compound	symmetry	method	remark	result
Ca3InSn4Ir2Pd	P1	ML-r2SCAN	-	formation energy -0.64 eV/atom
F in Pt at 650 K	-	ML-r2SCAN	-	free energy of segregation to grain boundaries -0.62 eV
WIr3/ZnTe(001) interface	-	ML-r2SCAN with HSE06 band edges	this method failed a lab check	electron barrier 1.55 eV
alpha-gadolinium pyrosilicate	-	ML-HSE06	-	static dielectric constant 13.9